Properties predicted by machine learning for known or invented materials (not simulated directly):

When ZnAu2SiS4 [I-4] is calculated with ML-r2SCAN+rVV10 and r2SCAN, the maximum harvesting FOM (e31,f)²/(ε_0ε_r) is 2.70 GPa.
We ran ML-DFT-r2SCAN on Y2FeSi4 [Amm2] and found that its phonon contribution to the Helmholtz free energy (T = 298 K) is 3 meV/atom.
When a neutral H vacancy in Rb3Au3H8 [I-4] is calculated with ML-r2SCAN+rVV10, the change in total cell magnetization due to one vacancy is 0.858 Bohr magnetons.
When Sr2La8Si5CO26 [P1] is calculated with ML-DFT-r2SCAN, the elastic constant C11 is 188 GPa.
We ran ML-r2SCAN + SOC on B10H21NO7Cd [P-1] and found that its valence-band spin-splitting coefficient α is 0.0000 eV Å.
We ran ML-DFT-r2SCAN on Ca2ZnRh5Si2 [P4/mbm] and found that its atomisation energy per atom is 4.99 eV per atom.
When BaZnAlF7 [P21/c] is calculated with ML-DFT-HSE06, the birefringence magnitude is 0.013.
When ErB2O4I [P4/mmm] is calculated with ML-DFT-HSE06 (remark: 4f levels left out), the estimated direct gap Eg^dir is 4.28 eV.
When SmOAt [R-3m] (at 300 K) is calculated with ML-DFT-r2SCAN, the phonon frequency below which 50% of the heat is carried is 44.5 1/cm.
When Li4HgCdSn2S8 [P1] is calculated with ML-DFT-HSE06, the estimated smallest direct gap including spin–orbit coupling (SOC) is 2.83 eV.
We ran ML-DFT-r2SCAN on Zr4IrAl [I422] and found that its bulk modulus B is 127 GPa.
When C4H7N3O [P21/c] is calculated with ML-r2SCAN+rVV10, the electron effective mass for density of states calculations is 5.6 m_e.